Calculated results with some random noise added

crystal  symmetry  system  functional  remark  result
α-Al2O3  -  Ga at a site normally held by Al and the V_Al defect side by side  approximate HSE06  Ga_Al–v_Al(+3) can rearrange into a lower defect; Ga_Al–v_Al can rearrange into a lower defect; v_Al(+2) can rearrange into a lower defect; the host may rearrange around v_Al(+2); v_Al can rearrange into a lower defect  binding energy (positive if they attract) (Ga_Al(+1) + v_Al(+2) → Ga_Al–v_Al(+3)) -0.88 eV
monoclinic ZrO2  -  Ga_Zr-Ta_Zr complex  approximate HSE06  -  binding energy for Ga_Zr(-1) + Ta_Zr(+1) → Ga_Zr–Ta_Zr(0) 0.44 eV
monoclinic HfO2  -  complex of S replacing an O atom and a W atom occupying a Hf site  approximate HSE06  some electrons of S_O–W_Hf(-4) may be the host's own; some electrons of W_Hf(-3) may be the host's own; a level of S_O–W_Hf may be missing  binding energy of the pair in charge state -4 1.62 eV
4H-SiC  -  Al_Si-P_C pair  approximate HSE06  -  binding energy for E_F pinned at the conduction band's bottom 0.16 eV
wurtzite GaN  -  zinc on the gallium site paired with a missing nitrogen atom  approximate HSE06  -  binding energy when E_F lies at the conduction band's bottom 0.91 eV
silicon  -  N on Si's site next to Te on Si's site  approximate HSE06  -  binding energy in the neutral charge state 1.62 eV
alpha-quartz SiO2  P3221  nearest-neighbour configuration of S at a site normally held by O and the F_i defect  approximate HSE06  F_i can rearrange into a lower defect  charge-conserving binding energy for S_O(0) + F_i(-1) → S_O–F_i(-1) 0.3 eV
zinc-blende GaAs  -  tellurium substituting for arsenic paired with the gallium vacancy  approximate HSE06  v_Ga can rearrange into a lower defect  defect-pair binding energy for Te_As(+1) + v_Ga(-3) → Te_As–v_Ga(-2) 1.36 eV